RaSrN4 (No. 5) | ML-r2SCAN | incompressibility 55 GPa
LaFeCoC2 (No. 119), (101) face | ML-r2SCAN | work function 3.51 eV
SrBiN (F-43m) | ML-r2SCAN+rVV10 | predicted band-gap energy 0.00 eV
Bi2SeS2 (Pnma), (001) surface | ML-r2SCAN | ionisation energy 5.79 eV
Ca2InSnPo3Te (No. 47), (110) face | ML-r2SCAN+rVV10 | surface energy σ 0.43 J/m^2
SrSn2P2 (No. 166), (01-12) face | ML-r2SCAN | work function 3.36 eV
a-In28.5Ga8.7Sn2.4O60.5 | ML-r2SCAN (remark: a learned potential made the glass) | static dielectric constant 15.3
a-Ba32.1B8.2Ca7.7O52 | ML-r2SCAN+rVV10 (remark: a learned potential made the glass) | per-atom formation energy -2.90 eV/atom
antifluorite Be2C, C-site O (OC) | ML-HSE06 (remark: further charges may be stable) | (+/0) defect level above the top of the valence band 1.76 eV
NbHTe2Cl6O2F8 (Pm) | ML-r2SCAN | E_form -1.91 eV/atom
Mn5Co8Ga3 (No. 166) | ML-r2SCAN | plasma frequency ω_p 2.68 eV
MgTiWO6 (No. 163), Ti antisite on the Mg site (TiMg), under the most favorable growth conditions for the defect | ML-r2SCAN with HSE06 band edges (remark: further charges may be stable) | formation energy (E_F = E_g/2) -2.33 eV
Cd3HgGe3P10 (C2/m), Cd migration by the vacancy mechanism, charge: 2, path: the easiest | ML-r2SCAN on a learned potential's paths | migration barrier E_m 1.03 eV
Fe3Al7O13F (No. 5) | ML-r2SCAN+U | E_form -2.96 eV/atom
CoFeB metallic glass (atomic ratio Co:Fe:B = 33:29:38) | ML-r2SCAN (remark: a learned potential made the glass) | per-atom formation energy -0.04 eV/atom
Ni2Fe2O5 (No. 147) | ML-r2SCAN+U | E_form -1.45 eV/atom